Machine-learning estimates, not calculations

ZrO2 (P42/nmc), Zn migration by the interstitial mechanism, tetragonal, charge +2
functional: ML-estimated r2SCAN meta-GGA
migration barrier: 1.68 eV

monoclinic hafnium dioxide, I–Ni complex (I_O–Ni_i)
functional: surrogate HSE06 hybrid DFT
remark: shallow levels aren't counted
trap level E_t − E_v (2+/+): 2.94 eV

2H-molybdenum(IV) sulfide (P63/mmc), Cl–La complex (Cl_S–La_Mo)
functional: estimated HSE06 hybrid DFT
complex binding energy (energy released on pairing) for Cl_S^0 + La_Mo^- → (Cl_S–La_Mo)^-: 0.44 eV

silicon, B–Be complex (B_Si–Be_Si)
functional: surrogate HSE06 hybrid DFT
complex binding energy (energy released on pairing) for neutral pair from neutral constituents: -0.11 eV

tetragonal germanium oxide, Mg–Zn complex (Mg_Ge–Zn_Ge)
functional: ML-predicted HSE06 hybrid DFT
remark: shallow levels aren't counted
trap level E_t − E_v (+/0): 0.11 eV

gallium(III) phosphide, C–Cl complex (C_P–Cl_i)
functional: ML-HSE06 hybrid DFT
remark: shallow levels aren't counted
trap level E_t − E_v (−/2−): 1.74 eV

4H-silicon carbide, vacancy–F complex (V_C–F_i)
functional: ML-predicted HSE06 hybrid DFT
complex binding energy (energy released on pairing) for V_C^2+ + F_i^- → (V_C–F_i)^+: 2.82 eV

gallium(III) arsenide, Mo–vacancy complex (Mo_Ga–V_Ga)
functional: ML-HSE06 hybrid DFT
remark: shallow levels aren't counted
trap level E_t − E_v (−/2−): 0.88 eV

zinc-blende InP (F-43m), Zn on In's site next to interstitial Be
functional: ML-HSE06 hybrid DFT
complex binding energy (energy released on pairing) for neutral pair from neutral constituents: 2.38 eV

rutile titania, Br–Nb complex (Br_O–Nb_Ti)
functional: surrogate HSE06 hybrid DFT
remark: shallow levels aren't counted
trap level E_t − E_v (4+/2+): 0.42 eV

HfZrO4 (Pc), Sc on Zr's site next to a vacancy of Hf, an ordered alloy
functional: estimated HSE06 hybrid DFT
complex binding energy (energy released on pairing) for E_F at the CBM: -0.49 eV

2H-WS2 (P63/mmc), Be on W's site next to Se on S's site
functional: ML-HSE06 hybrid DFT
remark: shallow levels aren't counted
trap level E_t − E_v (2−/3−): 1.12 eV

β-silicon nitride (P63/m), Y–Be complex (Y_Si–Be_i)
functional: ML-HSE06 hybrid DFT
remark: shallow levels aren't counted
trap level E_t − E_v (+/−): 4.14 eV

hexagonal La2O3 (P-3m1), Se on O's site next to interstitial Be
functional: estimated HSE06 hybrid DFT
remark: shallow levels aren't counted
trap level E_t − E_v (0/−): 5.21 eV

aluminum arsenide, interstitial Co (Co_i) diffusion, +1 charge state
functional: ML-estimated HSE06 hybrid DFT
migration barrier: 0.65 eV

wurtzite GaN (P63mc), interstitial Ga next to interstitial N
functional: estimated HSE06 hybrid DFT
remark: shallow levels aren't counted
trap level E_t − E_v (3+/2+): 0.34 eV